Estimated by a model fitted to DFT

Im-3m Li(100) on F-43m LiZnN(100)
functional: surrogate r2SCAN+rVV10
remark: this method failed a lab check: work of separation
W_sep: 1.47 J m⁻²

TiAlN₂(001) (P4/mmm) [rock salt (100)]/PrCd(111) (Pm3̄m)
functional: surrogate r2SCAN+rVV10
W_sep: 1.53 J m⁻²